# ML estimates for real and hypothetical materials (not calculations)

triclinic Mn6Al3V3Ag2Pd6 (P-1, no. 2) was studied in ML-r2SCAN, where its C44 equals 67.1 GPa.
tetragonal Ca2Pt3GaSi4 (P-4m2, no. 115) was studied in ML-r2SCAN, where its universal anisotropy index A^U equals 0.33.
cubic Lu2CdO4 (Fd-3m, no. 227) was studied in ML-r2SCAN, where its electronic band gap at the r2SCAN level without SOC equals 2.57 eV.
Within ML-r2SCAN+rVV10, orthorhombic CHBr3 (Pnma, no. 62) is found to have a predicted hydrostatic deformation potential of the gap (dE_g/dlnV) of 1.08 eV.
BaY5Sc4Sn2Ru2Pt (P4/nmm) was studied in ML-r2SCAN, where its lowest plasmon energy equals 12.3 eV.
C2HN3 (Cmc21) was studied in ML-r2SCAN shifted to the HSE06 gap, where its RI (long-wavelength limit) equals 2.05.
tetragonal WTi12Zn3 (P4/mmm, no. 123) was studied in ML-r2SCAN, where its energy of formation including the spin-orbit interaction equals -0.04 eV atom⁻¹.
Within ML-r2SCAN+rVV10, SZnSe2 (Pnma) (at 300 K) is found to have a Wigner coherence term as a percentage of total κ_L of 5.7.
monoclinic Ba3Sr2Ag2 (C2/m, no. 12) was studied in ML-r2SCAN, where its reflectance at 550 nm equals 59.3 %.
Within ML-r2SCAN with HSE06 band edges, Si on the Al site in triclinic CoAl2Si2O8 (P-1, no. 2) (in the growth that favours it most) (remark: further charges may be stable) is found to have a formation energy in the -1 charge state with the Fermi level at the valence band maximum of 7.79 eV.
orthorhombic BaSc4S6 (Cmcm, no. 63) was studied in ML-r2SCAN, where its bulk modulus under hydrostatic loading equals 76 GPa.
La2RhPt3Ga4 (R-3m) was studied in ML-r2SCAN, where its imaginary part of the interband dielectric function at 1.5 eV equals 20.5.